crystal	method	free energy of segregation to grain boundaries [eV]
P solute in Mo at 700 K	ML-r2SCAN	-1.78